compound, symmetry, case, theory, remark, result
Eu3Mg12Al3Bi2Rh6, R-3m, -, ML-r2SCAN, -, plasma frequency 2.45 eV
NaAgI2, R-3m, (01-15) surface, ML-r2SCAN, -, surface energy 0.14 J/m²
BaSr3Pt2, C2/m, -, ML-r²SCAN+rVV10, -, plasma frequency 2.09 eV
CuCl(110) [F-43m] on top of TeO2(101) [P41212], -, -, ML-r²SCAN+rVV10 with HSE06 band edges, -, valence offset (film less substrate) 2.02 eV
RbBaRhF6, Pcca, -, ML-r2SCAN, -, formation energy -2.95 eV per atom
Ba2ScPaO6, Fm-3m, -, ML-r2SCAN, -, static dielectric constant 27.3
SrPtIrAs2, P4/nmm, -, ML-r2SCAN, -, estimated band gap 0.00 eV
In0.375Al0.625P/AlAs0.125P0.4375Sb0.4375 on In0.5Al0.5As0.625P0.375(110), -, -, ML-HSE06 with spin–orbit coupling, this method failed a lab check, hole barrier from the first layer into the second -0.54 eV
HgMgSeS, R3m, "vacant mercury site, in the growth regime where the defect forms most readily", ML-r²SCAN+rVV10 with HSE06 band edges, further charges may be stable, formation energy with Fermi level in mid gap 1.50 eV
RuAl(100) [Pm-3m] on a B4C(010) [Cm] substrate, -, -, ML-r²SCAN+rVV10, this method failed a lab check, work of separation 5.67 J/m²
In0.5Ga0.5As/AlP on In0.125Ga0.875As(001), -, -, ML-HSE06 with spin–orbit coupling, this method failed a lab check, hole barrier from the first layer into the second 0.97 eV
film of ScNi2(111) [Fd-3m] on 6H SiC(0001)B, -, -, ML-r²SCAN+rVV10 with HSE06 band edges, this method failed a lab check, electron barrier 0.85 eV
Cr3Rh on amorphous HfO2, -, -, ML-r2SCAN, a learned potential made the glass, unrelaxed work of separation 2.76 J/m²
Tl2ZrF6, P42/mnm, -, ML-HSE06, -, estimated band gap 5.75 eV
"InP0.9375As0.0625–Al0.6875In0.3125As heterointerface, strained to In0.375Ga0.625As (001)", -, -, ML-HSE06 with spin–orbit coupling, this method failed a lab check, hole barrier from the first layer into the second -0.03 eV
B-doped hcp-Co at 750 K, -, -, ML-r2SCAN, -, free energy of segregation to grain boundaries -1.28 eV